# Estimates from a network trained on simulations for known or invented materials (not calculations)

[ML-r²SCAN] orthorhombic Ta₃ZnCo₂Ge₃ (Immm), neutral Ge vacancy defect (Vac_Ge), Ge-rich: energy of formation = 2.0 eV